Predictions of a model fitted to DFT for real and hypothetical materials (not first-principles results):

formula	space group	functional	vibrational free energy (600 K) [meV/atom]
U₂SnB₂PbS₉	Cm	ML-r2SCAN	-132